Machine-learning estimates (not calculations).

* Ge16Te25Se37S22 glass: an ML model of a learned potential mass per unit volume 4.12 g/cm^3
* amorphous As97La3 oxynitride with 8% N: an ML model of a learned potential mass per unit volume 3.76 g/cm^3